Estimated by a model fitted to DFT

We ran ML-predicted r2SCAN+rVV10 on an ErSb(100) (Fm-3m)/Ta3AlC2(0001) (P6_3/mmc) stack and found that its work of interfacial separation is 2.51 J m-2.

We ran ML-predicted r2SCAN+rVV10 on a La(0001) (P6_3/mmc)/Nb5N6(0001) (P6_3/mcm) stack and found that its work of interfacial separation is 2.59 J m-2.

We ran ML-predicted r2SCAN+rVV10 on a NbPd3(112) (I4/mmm)/PbF2(111) (Fm-3m) stack (remark: this method failed a lab check: work of separation) and found that its work of interfacial separation is 1.19 J m-2.

When a Cu3Al(100) (Pmmn)/Ti2O3(0001) (R-3c) stack is calculated with ML-predicted r2SCAN+rVV10, the work of interfacial separation is 2.06 J m-2.

We ran ML-predicted r2SCAN+rVV10 on an Ag3Sn(100) (Pmmn)/SrF2(110) (Fm-3m) stack (remark: this method failed a lab check: work of separation) and found that its work of interfacial separation is 0.42 J m-2.

When I4/mmm Pa(110) on P-4m2 AlInAs2(112) [zincblende (110)] is calculated with ML-predicted r2SCAN+rVV10 (remark: this method failed a lab check: work of separation), the work of interfacial separation is 2.15 J m-2.

When Fm-3m LiBr(100) on Cmcm InPO4(011) is calculated with ML-predicted r2SCAN+rVV10, the work of interfacial separation is 0.82 J m-2.

We ran ML-predicted r2SCAN+rVV10 on a Sr2Nb2O7(010) (Cmc2_1)/TlInS2(10-12) (P6_3/mmc) stack and found that its work of interfacial separation is 0.48 J m-2.

When Pmmn Cu3Sn(001) on Cmc21 BaMgF4(010) is calculated with ML-predicted r2SCAN+rVV10 (remark: this method failed a lab check: work of separation), the work of interfacial separation is 0.31 J m-2.

We ran ML-predicted r2SCAN+rVV10 on Pm-3m ThRh3(111) on R-3m YOF(0001) (remark: this method failed a lab check: work of separation) and found that its work of interfacial separation is 0.67 J m-2.

When Ce(111) on NaTaO3(001) (orthorhombic perovskite structure) is calculated with ML-predicted r2SCAN+rVV10 (remark: this method failed a lab check: a work of adhesion's change between two substrates), the work of separation (WoS) is 1.82 J m-2.

When Pmmn RuB2(100) on C2/c Pd5B2(201) is calculated with ML-predicted r2SCAN+rVV10, the work of interfacial separation is 3.6 J m-2.